formula  symmetry  case  functional  remark  result
Fe(110) on TiSi2(111) (C54 structure)  -  -  ML-r²SCAN+rVV10  this method failed a lab check  angle of contact 72 degrees
KMgBO3  P213  -  ML-DFT-r2SCAN  -  conduction-band polaron mass 0.99 mₑ
PtIrSe6  Pc  -  ML-r²SCAN+rVV10  -  N(EF) 0.312 per eV per atom
YPt5  P6/mmm  -  ML-DFT-r2SCAN  -  imaginary part of the interband dielectric function at 1 eV 44.7
TiAs2S6  Fdd2  -  ML-r²SCAN+rVV10 shifted to the HSE06 gap  -  linear absorption coefficient (direct transitions, 589 nm) 0.8 per μm
InPb2I5  I4/mcm  -  ML-r²SCAN+rVV10  -  in-plane (ab) hole effective mass 0.87 mₑ
Sr4Zr3TeO12  Im-3m  -  ML-DFT-r2SCAN  -  volumetric mass density 5.49 g/cm3
Ga3AlN4  Pm  P on Al's site  ML-r²SCAN, against HSE06's band edges  -  depth of the defect's deepest level from the nearer band edge 1.04 eV
La3AgIn3  C2/m  -  ML-DFT-r2SCAN  -  volumetric mass density 6.82 g/cm3
Co3VO6  R-3  -  ML-r²SCAN+U and PBEsol+U  -  band strength A of the most intense IR absorption 3400 km/mol
Y2WO4(AsO3)2  C2/c  -  ML-r²SCAN+SOC  -  spin-splitting parameter α of the valence band 0.0000 eV Å
Lu2V2CoCO8  P-1  -  ML-r²SCAN+U  -  single-crystal elastic constant C44 60.6 GPa